A fitted model's guesses for possibly hypothetical materials:

Calculations on Sr7La2Si7Ni7Sn5 in P213 with ML-r2SCAN yield an ε2 at 1.25 eV excluding the intraband (Drude) term of 17.9.

With ML-r2SCAN, we obtain for HfW2O8 in Pmn21 a maximum longitudinal piezoelectric coefficient e33* of 0.49 C/m2.

With ML-r2SCAN+rVV10 and r2SCAN, we obtain for monoclinic ordered Cs0.5Rb0.5DySiO4 in Cm a maximum longitudinal piezoelectric coefficient d33* of 2.0 pC/N.

Calculations on monoclinic nickel disulphide in C2/c (at 300 K) with ML-r2SCAN yield a lattice component of thermal conductivity (κl) of 18.7 W m-1 K-1.